Q: What does ML-r2SCAN+rVV10 with HSE06 band edges give for the monolayer PtS2/Ir(111) interface (remark: this method failed a lab check)?
A: The φBn is 1.27 eV.

Q: What does ML-r2SCAN+rVV10 with HSE06 band edges give for the monolayer MoTe2/Zr(10-10) interface (remark: this method failed a lab check)?
A: The φBn is 0.71 eV.

Task: estimate the ML-r2SCAN+rVV10 with HSE06 band edges result for the monolayer PdS2/HfSiS interface (remark: this method failed a lab check).
Answer: φBn 0.76 eV

Task: estimate the ML-r2SCAN+rVV10 with HSE06 band edges result for the monolayer arsenene/Re(0001) interface (remark: this method failed a lab check).
Answer: φBn 0.72 eV

Q: What does ML-r2SCAN+rVV10 with HSE06 band edges give for the monolayer WSSe (S side down)/Mo(111) interface (remark: this method failed a lab check)?
A: The φBn is 0.65 eV.

Task: estimate the ML-r2SCAN+rVV10 with HSE06 band edges result for the monolayer antimonene/Pt(110) interface (remark: this method failed a lab check).
Answer: φBn 0.96 eV

Q: What does ML-r2SCAN+rVV10 with HSE06 band edges give for the monolayer WSSe (Se side down)/Zr(10-10) interface (remark: this method failed a lab check)?
A: The φBn is 0.76 eV.

Q: What does ML-r2SCAN+rVV10 with HSE06 band edges give for the monolayer Sb2Te3/Ru(10-11) interface (remark: this method failed a lab check)?
A: The φBn is -0.17 eV.

Q: What does ML-r2SCAN+rVV10 with HSE06 band edges give for the monolayer WSSe (Se side down)/VN(100) interface (remark: this method failed a lab check)?
A: The φBn is 0.57 eV.

Task: estimate the ML-r2SCAN+rVV10 with HSE06 band edges result for the monolayer GaSe/As(01-12) interface (remark: this method failed a lab check).
Answer: φBn 1.06 eV

Task: estimate the ML-r2SCAN+rVV10 with HSE06 band edges result for the monolayer WSe2/Au(100) interface (remark: this method failed a lab check).
Answer: φBn 0.93 eV

Q: What does ML-r2SCAN+rVV10 with HSE06 band edges give for the monolayer ZrNCl/ZrSiSe interface (remark: this method failed a lab check)?
A: The φBn is 0.37 eV.

Q: What does ML-r2SCAN+rVV10 with HSE06 band edges give for the monolayer ZrSe2/VSe2 interface (remark: this method failed a lab check)?
A: The φBn is 0.36 eV.

Q: What does ML-r2SCAN+rVV10 with HSE06 band edges give for the monolayer SnS/TaN(110) interface (remark: this method failed a lab check)?
A: The φBn is 1.06 eV.

Task: estimate the ML-r2SCAN+rVV10 with HSE06 band edges result for the monolayer GaSe/Nb(110) interface (remark: this method failed a lab check).
Answer: φBn 1.47 eV

Task: estimate the ML-r2SCAN+rVV10 with HSE06 band edges result for the monolayer PtSe2/Ru(10-10) interface (remark: this method failed a lab check).
Answer: φBn 1.32 eV

Task: estimate the ML-r2SCAN+rVV10 with HSE06 band edges result for monolayer α-In2Se3 (tetrahedral In down) on NiSi2(110) (remark: this method failed a lab check).
Answer: φBn 0.57 eV

Q: What does ML-r2SCAN+rVV10 with HSE06 band edges give for the monolayer InSe/Zn(0001) interface (remark: this method failed a lab check)?
A: The φBn is 0.21 eV.

Task: estimate the ML-r2SCAN+rVV10 with HSE06 band edges result for the monolayer MoSSe (Se side down)/Pb(111) interface (remark: this method failed a lab check).
Answer: φBn 0.60 eV

Q: What does ML-r2SCAN+rVV10 with HSE06 band edges give for monolayer α-In2Se3 (tetrahedral In down) on IrO2(110) (remark: this method failed a lab check)?
A: The φBn is 0.74 eV.

Task: estimate the ML-r2SCAN+rVV10 with HSE06 band edges result for the monolayer HfS2/ZrTe2 interface (remark: this method failed a lab check).
Answer: φBn 0.29 eV

Q: What does ML-r2SCAN+rVV10 with HSE06 band edges give for the monolayer WSi2N4/VN(100) interface (remark: this method failed a lab check)?
A: The φBn is 0.68 eV.

Task: estimate the ML-r2SCAN+rVV10 with HSE06 band edges result for the monolayer ZrS3/HfN(100) interface (remark: this method failed a lab check).
Answer: φBn 0.14 eV

Task: estimate the ML-r2SCAN+rVV10 with HSE06 band edges result for the monolayer HfS2/Tl(0001) interface (remark: this method failed a lab check).
Answer: φBn 0.23 eV

Q: What does ML-r2SCAN+rVV10 with HSE06 band edges give for the monolayer HfSe2/Pd(100) interface (remark: this method failed a lab check)?
A: The φBn is 0.39 eV.

Task: estimate the ML-r2SCAN+rVV10 with HSE06 band edges result for the monolayer MoSSe (S side down)/ZrSiTe interface (remark: this method failed a lab check).
Answer: φBn 0.63 eV

Q: What does ML-r2SCAN+rVV10 with HSE06 band edges give for the monolayer GaTe/TiN(100) interface (remark: this method failed a lab check)?
A: The φBn is 0.18 eV.

Task: estimate the ML-r2SCAN+rVV10 with HSE06 band edges result for the monolayer GaTe/Ru(10-10) interface (remark: this method failed a lab check).
Answer: φBn 0.83 eV

Task: estimate the ML-r2SCAN+rVV10 with HSE06 band edges result for the monolayer WSe2/NbC(100) interface (remark: this method failed a lab check).
Answer: φBn 0.35 eV

Task: estimate the ML-r2SCAN+rVV10 with HSE06 band edges result for the monolayer PdS2/RhTe2 interface (remark: this method failed a lab check).
Answer: φBn 0.96 eV

Q: What does ML-r2SCAN+rVV10 with HSE06 band edges give for the monolayer PdS2/Pt(111) interface (remark: this method failed a lab check)?
A: The φBn is 0.79 eV.

Q: What does ML-r2SCAN+rVV10 with HSE06 band edges give for the monolayer BiOCl/Au(111) interface (remark: this method failed a lab check)?
A: The φBn is 0.13 eV.